# Learned estimates of DFT results for known or invented materials

We ran ML-r2SCAN+rVV10 on La3CdBiO in Cmcm and found that its E is 65 GPa.